Estimates, from a fitted model

Columns: ML-estimated Young modulus [GPa]; ML-estimated bulk modulus [GPa]; ML-estimated Debye θ [K]; ML-estimated melting point [K]; ML-estimated enthalpy of formation [eV/atom]
Se0.5O0.5 | 27.5 19 189 496 -0.55
Zr0.95Hf0.05 | 99 90 271 1919 -0.07
SrMg0.96Ni0.04Ge (space group Pnma, no. 62) | 75 46 316 1408 -0.56
NbVO | 288 230 516 2094 -1.6
Re0.23Mo0.77C | 554 370 692 2733 -0.19
Li1.8K0.2CuAs (space group P63/mmc, no. 194) | 84 45 347 1154 -0.55
Ti0.13V0.87C | 468 280 932 2763 -0.58
BeIr | 333 280 428 2358 -0.51
Ti0.59Zr0.41B2 | 551 240 1061 3377 -1.1
K12Si12Co3O8 | 54 35 330 1067 -1.0
Ga2BSe (space group P63/mmc, no. 194) | 90 61 302 935 -0.28
Mn5Ge4 | 166 100 411 1181 -0.17
ZrHf4OP4 | 217 170 362 2436 -1.7
Zr3SiC2 | 298 170 595 2744 -1.0
Hf1.19Ni2Sn1.81 (space group P42/mnm, no. 136) | 173 140 313 1618 -0.54
Cs2Cr3As3 | 41.9 30 183 1296 -0.40